InGaSb (50% In)/InP heterostructure grown on In0.75Ga0.25As(001) by ML-HSE06 + spin-orbit coupling (remark: this method failed a lab check) -> valence band offset (first layer relative to the second layer) 1.3 eV
In0.125Ga0.875As0.6875Sb0.3125/InGaAs (6.25% In) heterostructure grown on InP(001) by ML-HSE06 + spin-orbit coupling (remark: this method failed a lab check) -> valence band offset (first layer relative to the second layer) 0.2 eV
In0.5Al0.5As/Ge on In0.375Al0.625As(001) by ML-HSE06 + spin-orbit coupling (remark: this method failed a lab check) -> valence band offset (first layer relative to the second layer) -0.9 eV
InGaAs (93.75% In)/In0.9375Al0.0625As0.4375P0.5625 heterostructure grown on InAs0.9375P0.0625(001) by ML-HSE06 + spin-orbit coupling (remark: this method failed a lab check) -> valence band offset (first layer relative to the second layer) 0.2 eV
In0.125Al0.5625Ga0.3125As/InP heterostructure grown on InP(001) by ML-HSE06 + spin-orbit coupling (remark: this method failed a lab check) -> valence band offset (first layer relative to the second layer) 0.3 eV
Si/GaAs on Si0.5Ge0.5(001) by ML-HSE06 + spin-orbit coupling (remark: this method failed a lab check) -> valence band offset (first layer relative to the second layer) -0.3 eV
HgMgS (18.75% Hg)/In0.0625Ga0.9375As0.4375P0.5625 heterostructure grown on In0.3125Ga0.6875P(110) by ML-HSE06 + spin-orbit coupling (remark: this method failed a lab check) -> valence band offset (first layer relative to the second layer) -1.7 eV
GaAsP (12.5% P)/AlAsP (43.75% P) heterostructure grown on GaAs(001) by ML-HSE06 + spin-orbit coupling (remark: this method failed a lab check) -> valence band offset (first layer relative to the second layer) 0.7 eV